Approximate values from a learned model for materials that may not exist (not first-principles results).

[ML-DFT (r2SCAN)] CsCuSiSe3 (P222_1, orthorhombic): average lattice thermal conductivity κ_L at 300 K without isotope scattering (Boltzmann transport equation, r2SCAN) = 0.63 W/m-K